Cu6NbVTe8 (space group P-42m), W on Nb's site, in the growth that favours it most
functional: ML-r2SCAN+rVV10 with HSE06 band edges
remark: further charges may be stable
formation energy with the Fermi level at midgap: 0.3 eV